ML-r²SCAN+rVV10 with HSE06 band edges predicts that R-3m PtCoO2(01-12) on F-43m BN(110) (remark: this method failed a lab check) has an electron barrier of 3.44 eV. ML-r2SCAN predicts that trigonal La<sub>9</sub>CuAg<sub>3</sub>Pd<sub>4</sub>Ru<sub>6</sub> in P-3 has a predicted band gap of 0.00 eV.